Estimated by a model fitted to DFT

| formula | method | remark | work of separation W_sep [J/m2] |
|---|---|---|---|
| orthorhombic YGe (010) deposited on cubic TiC (100) | ML-predicted r²SCAN+rVV10 | - | 1.92 |
| P4/mmm MnPd(110) on P63/mmc Ru(10-11) | ML-predicted r²SCAN+rVV10 | - | 4.14 |
| cubic Al (100) deposited on tetragonal Cu2CdSnTe4 (001) | ML-predicted r²SCAN+rVV10 | this method failed a lab check: work of separation | 0.92 |
| cubic HfRu (110) deposited on monoclinic HfSe3 (001) | ML-predicted r²SCAN+rVV10 | this method failed a lab check: work of separation | 2.03 |
| Pm-3m MgAg(100) on Fm-3m HfC(100) | ML-predicted r²SCAN+rVV10 | - | 2.59 |
| P63/mmc Zr2InN(0001) on I4/mcm TiSb2(112) | ML-predicted r²SCAN+rVV10 | - | 3.37 |
| Pbam Ru5Si3(010) on Pnnm Ti2Se(010) | ML-predicted r²SCAN+rVV10 | - | 4.13 |
| tetragonal Zr2Si (211) deposited on cubic V (100) | ML-predicted r²SCAN+rVV10 | - | 3.83 |
| Fm-3m Au(111) on P63/mmc Sc2O2S(0001) | ML-predicted r²SCAN+rVV10 | this method failed a lab check: work of separation | 0.65 |
| cubic HgF2 (110) deposited on tetragonal ZnF2 (100) | ML-predicted r²SCAN+rVV10 | - | 0.56 |
| rhombohedral Ti5Al2C3 (0001) deposited on tetragonal CaWO4 (001) | ML-predicted r²SCAN+rVV10 | this method failed a lab check: work of separation | 2.52 |
| cubic PtIn2 (110) deposited on orthorhombic CaBr2 (110) | ML-predicted r²SCAN+rVV10 | this method failed a lab check: work of separation | 0.34 |
| P63/mcm Ti5Si3(10-10) on Pnma Ni2Ge(100) | ML-predicted r²SCAN+rVV10 | - | 3.92 |
| Fm-3m NiSi2(111) on P6422 TaSi2(10-10) | ML-predicted r²SCAN+rVV10 | - | 2.77 |
| hexagonal Zr3Al3C5 (0001) deposited on tetragonal Bi2O2Te (112) | ML-predicted r²SCAN+rVV10 | this method failed a lab check: work of separation | 1.75 |
| monoclinic TaTe2 (20-1) deposited on hexagonal Ta2GaC (0001) | ML-predicted r²SCAN+rVV10 | - | 1.76 |
| rhombohedral TlSbTe2 (0001) deposited on hexagonal CdSe (0001)A | ML-predicted r²SCAN+rVV10 | - | 0.28 |
| tetragonal TiAl (001) deposited on cubic NiMnSb (110) | ML-predicted r²SCAN+rVV10 | - | 3.68 |
| trigonal HfSe2 (0001) deposited on orthorhombic CaPtO3 (010) | ML-predicted r²SCAN+rVV10 | - | 0.96 |
| P-3m1 HfS2(0001) on P-3m1 PtS2(0001) | ML-predicted r²SCAN+rVV10 | - | 0.34 |
| hexagonal PdTe (10-10) deposited on cubic FeRh (110) | ML-predicted r²SCAN+rVV10 | - | 2.15 |
| Pm-3m Ti3AlN(110) on I41/amd Mo2N(001) | ML-predicted r²SCAN+rVV10 | - | 4.75 |
| hexagonal Ti (0001) deposited on cubic TbMg (100) | ML-predicted r²SCAN+rVV10 | - | 2.86 |
| tetragonal V3S (100) deposited on cubic TaC (100) | ML-predicted r²SCAN+rVV10 | - | 2.93 |